Estimated by a model fitted to DFT

Crystal  Method  Remark  Result
cubic LiBr(100) on a rhombohedral NaInS<sub>2</sub>(10-14) substrate  ML-predicted r2SCAN+rVV10  -  work per unit area to separate the interface into two free surfaces 0.6 J/m²
monoclinic Hf<sub>2</sub>Te(001) on a CrB-type TaB(001) substrate  ML-predicted r2SCAN+rVV10  -  work per unit area to separate the interface into two free surfaces 2.3 J/m²
Fm-3m Au(110) on Fm-3m Yb(100)  ML-predicted r2SCAN+rVV10  -  work per unit area to separate the interface into two free surfaces 3.2 J/m²
cubic SnTe(111) on a cubic C(111) substrate  ML-predicted r2SCAN+rVV10  -  work per unit area to separate the interface into two free surfaces 2 J/m²
Fm-3m Cu(110) on Pnma ZrGe(001)  ML-predicted r2SCAN+rVV10  -  work per unit area to separate the interface into two free surfaces 2.7 J/m²
hexagonal PdTe(10-10) on a cubic TiN(100) substrate  ML-predicted r2SCAN+rVV10  -  work per unit area to separate the interface into two free surfaces 0.9 J/m²
cubic LuMg(100) on a cubic AlAs(100) substrate  ML-predicted r2SCAN+rVV10  this method failed a lab check: work of separation  work per unit area to separate the interface into two free surfaces 3 J/m²
hexagonal Cr<sub>2</sub>AlC(10-10) on a half-Heusler HoNiSb(110) substrate  ML-predicted r2SCAN+rVV10  this method failed a lab check: work of separation  work per unit area to separate the interface into two free surfaces 1.9 J/m²
cubic Ag<sub>3</sub>PO<sub>4</sub>(110) on a cubic SrF<sub>2</sub>(110) substrate  ML-predicted r2SCAN+rVV10  -  work per unit area to separate the interface into two free surfaces 0.8 J/m²
tetragonal Ba<sub>2</sub>HfS<sub>4</sub>(110) on an orthorhombic SrH<sub>2</sub>(011) substrate  ML-predicted r2SCAN+rVV10  -  work per unit area to separate the interface into two free surfaces 1 J/m²
CuAu(101) on top of HfO<sub>2</sub>(111) (baddeleyite structure)  ML-predicted r2SCAN+rVV10  this method failed a lab check: a work of adhesion's change between two substrates  reversible work per unit area to separate the interface into two free surfaces 0.9 J/m²
Fm-3m KF(100) on R-3m Ba2NF(10-14)  ML-predicted r2SCAN+rVV10  -  work per unit area to separate the interface into two free surfaces 0.4 J/m²
Pm-3m RbCaF3(110) on Fm-3m CaF2(110)  ML-predicted r2SCAN+rVV10  -  work per unit area to separate the interface into two free surfaces 0.8 J/m²
Pnma PtSi(100) on Pnnm RuAs2(001)  ML-predicted r2SCAN+rVV10  this method failed a lab check: work of separation  work per unit area to separate the interface into two free surfaces 2.7 J/m²
cubic PtAl(110) on a cubic FeNi<sub>3</sub>(110) substrate  ML-predicted r2SCAN+rVV10  -  work per unit area to separate the interface into two free surfaces 4 J/m²
monoclinic MgV<sub>2</sub>O<sub>6</sub>(001) on a cubic AgCl(110) substrate  ML-predicted r2SCAN+rVV10  -  work per unit area to separate the interface into two free surfaces 0.4 J/m²
palmierite-type Sr<sub>3</sub>V<sub>2</sub>O<sub>8</sub>(0001) on a cubic NaCl(100) substrate  ML-predicted r2SCAN+rVV10  -  work per unit area to separate the interface into two free surfaces 0.4 J/m²
cubic RuAl(110) on a hexagonal SrAgP(10-14) substrate  ML-predicted r2SCAN+rVV10  this method failed a lab check: work of separation  work per unit area to separate the interface into two free surfaces 2.2 J/m²
tetragonal NbAs(001) on an orthorhombic Sn<sub>2</sub>S<sub>3</sub>(101) substrate  ML-predicted r2SCAN+rVV10  this method failed a lab check: work of separation  work per unit area to separate the interface into two free surfaces 2.4 J/m²
tetragonal RuIn<sub>3</sub>(001) on a tetragonal BaS<sub>3</sub>(001) substrate  ML-predicted r2SCAN+rVV10  -  work per unit area to separate the interface into two free surfaces 1.3 J/m²
fcc Au(110) on an orthorhombic BeSiN<sub>2</sub>(010) substrate  ML-predicted r2SCAN+rVV10  this method failed a lab check: work of separation  work per unit area to separate the interface into two free surfaces 1.4 J/m²
orthorhombic BiTi<sub>8</sub>O<sub>7</sub>(010) on a trigonal CaZn<sub>2</sub>As<sub>2</sub>(10-11) substrate  ML-predicted r2SCAN+rVV10  this method failed a lab check: work of separation  work per unit area to separate the interface into two free surfaces 0.8 J/m²
cubic antiperovskite Ca<sub>3</sub>PN(110) on a tetragonal Ba<sub>2</sub>CaWO<sub>6</sub>(112) substrate  ML-predicted r2SCAN+rVV10  -  work per unit area to separate the interface into two free surfaces 0.8 J/m²
TaN(10-10) [P-6m2] on a rhombohedral KHoS<sub>2</sub>(10-11) substrate  ML-predicted r2SCAN+rVV10  this method failed a lab check: work of separation  work per unit area to separate the interface into two free surfaces 0.4 J/m²